## LaNbS4 (R-3m)
ML-r2SCANh results
static permittivity: 28.1

## RbBa2AsO (Pnma)
ML-r²SCAN results
static permittivity: 22.4

## Ca₂CdTe₃ (#164)
ML-r²SCAN results
static permittivity: 17.7

## Rb₂PtC₂ (#164)
ML-r²SCAN results
static permittivity: 11.5

## CrN (Fm-3m)
ML-r2SCANh results
static permittivity: 24.4

## BaAg2SnSeS3 (P1)
ML-r2SCAN and r2SCAN+rVV10 results
static permittivity: 12.2

## AgCu₂TaTe₂S₂ (#3)
ML-r2SCANh results
static permittivity: 6.8

## SrCa₂Ni₃C₆O₁₈ (#148)
ML-r2SCAN+U and HSE06 results
static permittivity: 8.6

## CaBi2HfO6 (R3)
ML-r²SCAN results
static permittivity: 31.9

## Sr9Cu2Zn4O14 (P1)
ML-r2SCAN+U, with HSE06's ε∞ results
static permittivity: 12.6

## LaMnTeO₆ (#15)
ML-r2SCAN+U and HSE06 results
static permittivity: 14.3

## MgAl₂C₂ (#58)
ML-r²SCAN results
static permittivity: 19.8

## CsAlTeSeO₈ (#9)
ML-r²SCAN results
static permittivity: 8.4

## Y₃PO₃ (#12)
ML-r²SCAN results
static permittivity: 23.9

## Na₆LaNd₃B₆O₁₈ (#7)
ML-r²SCAN results
static permittivity: 11.6

## Li₂Ca₃Al₂Te₅Se₂ (#38)
ML-r2SCAN and r2SCAN+rVV10 results
static permittivity: 11.1